Neural-network predictions for materials that may not exist (not simulated directly):

Task: estimate the ML-r²SCAN result for the cadmium gold tin selenide CdAu2SnSe4 (space group P-42c, tetragonal).
Answer: bulk modulus 23.8 GPa

Q: What does ML-r2SCAN+rVV10 with HSE06 band edges give for the Pt (110) (Fm-3m)/InVO4 (011) (Cmcm) contact (remark: this method failed a lab check)?
A: The electron barrier is 1.65 eV.

Q: What does ML-DD-RSH-CAM give for substitutional B on the H site in iridium aluminum hydride IrAlH6 (space group P312, trigonal) (remark: further charges may be stable)?
A: The transition level above valence band (0/-1) is 3.51 eV.

Task: estimate the ML-r²SCAN result for CaNd2Ir2H12Se (space group P21/m, monoclinic).
Answer: bulk modulus 62 GPa

Task: estimate the ML-r²SCAN result for BePb2IBr2N (space group C2/m, monoclinic).
Answer: bulk modulus 16.2 GPa

Q: What does ML-r2SCAN+rVV10 give for amorphous Fe84B16 oxynitride with 16% N (remark: a learned potential made the glass)?
A: The formation energy is -1.75 eV/atom.

Q: What does ML-HSE give for the (110) face of calcium nickel oxide CaNiO2 (space group P-421m, tetragonal) (from the bulk band edges)?
A: The ionization potential is 5.11 eV.

Task: estimate the ML-r2SCAN with HSE06 band edges result for Ti3SiC2 on α-Ga2O3(0001) (remark: this method failed a lab check).
Answer: electron barrier -0.19 eV

Q: What does ML-r²SCAN give for the Ga-Pd-Sc compound Ga5Pd6Sc6 (space group P2/c, monoclinic)?
A: The plasma frequency is 2.61 eV.

Task: estimate the ML-r2SCAN+rVV10 with HSE06 band edges result for MgCl2 (0001) (P-3m1) deposited on BaMg2Sb2 (0001) (P-3m1), coincidence cell 2.
Answer: valence offset (film less substrate) -5.30 eV

Task: estimate the ML-r²SCAN result for Zn3CdSi4Sn2Sb2P8 (space group I-4).
Answer: electronic permittivity 12.5

Task: estimate the ML-r²SCAN result for the strontium ruthenium oxide Sr4Ru2O9 (space group P21/c, monoclinic).
Answer: predicted band gap 1.27 eV